Calculated results with some random noise added

hexagonal WS2 (P63/mmc, #194), interstitial As (As_i) diffusion, bulk 2H, 1- charge state / approximate r²SCAN (remark: In r2SCAN a form with the displaced host atom further from the guest, or the host further rearranged, lies up to 0.3 eV below the lowest compact form) / migration barrier in the (0 0 1) plane: 0.91 eV
CdTe, interstitial Cu (Cu_i) diffusion, 1+ charge state / approximate r²SCAN / migration barrier for 3D percolation: 0.82 eV
hexagonal Si3N4 (P63/m, #176), interstitial Ta (Ta_i) diffusion, β-phase, 2+ charge state, unpaired electrons: 3 / approximate HSE06 / migration barrier along [0 0 1]: 1.79 eV
cubic SiC (F-43m, #216), migration of the Sn_Si–Va_Si pair, 3C, 1+ charge state, unpaired electrons: 1 / approximate r²SCAN / migration barrier for 3D percolation: 7.15 eV
cubic ZrN (Fm-3m, #225), migration of the P_N–Va_N pair, rock-salt / approximate r²SCAN / migration barrier for 3D percolation: 4.14 eV
ZnTe, interstitial Mg (Mg_i) diffusion, 2+ charge state / approximate r²SCAN / migration barrier for 3D percolation: 0.84 eV
cubic CoSi2 (Fm-3m, #225), migration of the Al_Co–Va_Co pair, fluorite-type / approximate r²SCAN / migration barrier for 3D percolation: 3.29 eV
orthorhombic YF3 (Pnma, #62), interstitial Ge (Ge_i) diffusion, orthorhombic, neutral charge state / approximate HSE06 / migration barrier along [0 1 0]: 0.26 eV
InGaZnO4 (P2/m), N migration by the interstitial mechanism, ordered crystalline, charge +3 / approximate r²SCAN / migration barrier along [0 1 0]: 1.1 eV
orthorhombic Si2N2O (Cmc21, #36), interstitial C (C_i) diffusion, orthorhombic, neutral charge state / approximate HSE06 (remark: At the highest saddle the closed shell isn't the lowest electronic state) / migration barrier for 3D percolation: 3.57 eV
monoclinic ZrO2 (P21/c, #14), interstitial vanadium diffusion, monoclinic, 2+ charge state, unpaired electrons: 3 / approximate r²SCAN / migration barrier along [1 0 1]: 2.31 eV
monoclinic Al2O3 (C2/m, #12), interstitial As (As_i) diffusion, θ-phase, 1- charge state / approximate r²SCAN / migration barrier along [0 1 0]: 0.32 eV
orthorhombic HfO2 (Pca21, #29), interstitial Au (Au_i) diffusion, polar orthorhombic, 1- charge state / approximate r²SCAN (remark: In r2SCAN a form with the displaced host atom further from the guest, or the host further rearranged, lies up to 0.1 eV below the lowest compact form) / migration barrier along [0 0 1]: 1 eV
orthorhombic TiSi2 (Fddd, #70), migration of the B_Si–Va_Si pair, C54 / approximate r²SCAN / migration barrier along [1 1 0]: 0.92 eV
cubic BAs (F-43m, #216), migration of the P_As–Va_As pair, zinc-blende, 1+ charge state / approximate HSE06 (remark: r2SCAN's barrier changed by +0.53 eV from the smaller supercell to the larger, so it may not be converged in the cell's size; The final single points moved r2SCAN's barrier by -0.16 eV, so it depends on the k-points, or on which electronic state a run finds; In r2SCAN the search met a form with two or more host atoms on other elements' sites, 4.3 eV under the path's top; In r2SCAN a state with 2 unpaired electrons is lower at the lowest form or the saddle, and no path was calculated in it) / migration barrier for 3D percolation: 5.85 eV
CaF2 (Fm-3m), Hf migration by the interstitial mechanism, fluorite-type, charge +4 / approximate r²SCAN (remark: 3 of the search's elastic bands or relaxations gave no result, which could hide a lower path; In r2SCAN a form with the displaced host atom further from the guest, or the host further rearranged, lies up to 0.7 eV below the lowest compact form; The r2SCAN search in 324 sites also met a path whose top is at only about 2.3 eV) / migration barrier for 3D percolation: 3.42 eV